Estimated by a model fitted to DFT

α-quartz silicon dioxide, diffusion of interstitial vanadium, charge state +1; ML-predicted HSE06 hybrid DFT; migration barrier 0.82 eV
4H-SiC, first-neighbour pair formed by S substituting for Si and an interstitial Mn atom; surrogate HSE06; charge-conserving binding energy for S_Si(+2) + Mn_i(+1) → S_Si–Mn_i(+3) -0.72 eV
monoclinic ZrO2 in P21/c, C-on-O substitution immediately neighbouring Re on the Zr sublattice; ML-estimated HSE06; complex binding energy with E_F at the host's own trapped hole's level -3.98 eV
rutile SnO2, interstitial Li atom directly beside N on the O sublattice; estimated HSE06; binding energy (positive if they attract) (N_O(+5) + Li_i(+1) → N_O–Li_i(+6)) -1.06 eV